Crystal & Method & Remark & Predicted Tauc optical gap [eV] \\
\hline
glassy silicon aluminum phosphorus oxide (Si₀.₆Al₀.₃₅P₀.₀₅O₁.₈₅) & ML-r2SCAN with HSE06's shift & a learned potential made the glass; this method failed a lab check & 6.65 \\